formula	symmetry	functional	plasma energy [eV]
VIr₁₂Sn₃	#123	ML-DFT-r2SCAN	3.54